Output of a DFT surrogate for materials that may not exist (not calculations).

When Ba3LaY2Cu3S9 (Cmcm) (at 300 K) is calculated with ML-r²SCAN+rVV10, the isotopically pure lattice thermal conductivity is 1.95 W/(m K).

We ran ML-r2SCAN meta-GGA on triclinic CsTl4CdInF12 (P-1) (at 300 K) and found that its isotopically pure lattice thermal conductivity is 0.46 W/(m K).